Estimates for ideal, clean interfaces

When P-4m2 HgCdTe<sub>2</sub> (001) [zincblende (100)]/Fm-3m CaO (100) is calculated with estimated r2SCAN+rVV10, the work of separation is 0.44 J/m². When P2<sub>1</sub>/c Pd<sub>7</sub>Se<sub>2</sub> (001)/Pnma ZrPtGe (100) is calculated with estimated r2SCAN+rVV10, the work of separation is 4.33 J/m². We ran estimated r2SCAN+rVV10 on R-3m PdCoO<sub>2</sub> (0001)/Fm-3m ThSe (100) and found that its work of separation is 4.73 J/m². We ran estimated r2SCAN+rVV10 on the Re (0001)/Sn-terminated CaSnO<sub>3</sub> (010) (orthorhombic perovskite structure) interface (remark: this method failed a lab check: a work of adhesion's change between two substrates) and found that its work of separation is 2.59 J/m². We ran estimated r2SCAN+rVV10 on P-6m2 NbN (10-10)/Pm-3m ZrRh<sub>3</sub> (111) and found that its work of separation is 2.97 J/m². We ran estimated r2SCAN+rVV10 on Pnma SrHfO<sub>3</sub> (101)/Pm-3m BaSnO<sub>3</sub> (100) and found that its work of separation is 3.11 J/m². When Fm-3m Au(110) on P21/c SrBiO3(010) is calculated with estimated r2SCAN+rVV10 (remark: this method failed a lab check: work of separation), the work of separation is 1.34 J/m². When Fm-3m K<sub>2</sub>Te (111)/Fm-3m K<sub>2</sub>S (111) is calculated with estimated r2SCAN+rVV10, the work of separation is 0.25 J/m².